According to ML-r2SCAN meta-GGA, trigonal BaPt(AsO4)2 (space group P-3) has a CBM effective mass of 5 m_0.